* orthorhombic Ta-Hf-Nb compound Ta3Hf3Nb2 (space group Immm): ML-r²SCAN elastic constant (C66) 50.8 GPa
* C8H10I2MnN4O2 (space group C2/c): ML-r2SCAN+rVV10 elastic constant (C66) 4.6 GPa
* tetragonal Sr-W-Pd-Ga compound SrWPdGa2 (space group I-4m2): ML-r²SCAN elastic constant (C66) 50.5 GPa
* triclinic C4H7Cl8KO3 (space group P-1): ML-r2SCAN+rVV10 elastic constant (C66) 5.5 GPa
* tetragonal La-Ag-Sn compound La6AgSn (space group I4/mmm): ML-r²SCAN elastic constant (C66) 20.9 GPa
* orthorhombic Y-Pd-Sn compound Y4PdSn8 (space group Pmm2): ML-r²SCAN elastic constant (C66) 49.4 GPa
* Sr3Cu2As4 (space group C2/m): ML-r²SCAN elastic constant (C66) 31.8 GPa
* tetragonal Zr-Lu-Ru compound Zr2LuRu3 (space group P4/mmm): ML-r²SCAN elastic constant (C66) 66.0 GPa
* GeS2 (space group I-42d): ML-r2SCAN+rVV10 and r2SCAN elastic constant (C66) 17.6 GPa
* tetragonal barium gold tin selenide (BaAu2SnSe4) (space group P42/n): ML-r2SCAN+rVV10 elastic constant (C66) 11.5 GPa
* tetragonal AlLaNiPdSn (space group P4/nmm): ML-r²SCAN elastic constant (C66) 19.0 GPa
* orthorhombic Hf-V-Al compound HfV6Al (space group Amm2): ML-r²SCAN elastic constant (C66) 55.4 GPa